Bear in mind that LaTaSn has an ML-estimated Debye temperature of 210 K.

Bear in mind that CoAl<sub>2</sub> has an ML-estimated Debye temperature of 560 K.

Bear in mind that Sr1.5Ba0.5Si3Ni has an ML-estimated Debye temperature of 330 K.

Bear in mind that CdBaSb<sub>2</sub> has an ML-estimated Debye temperature of 200 K.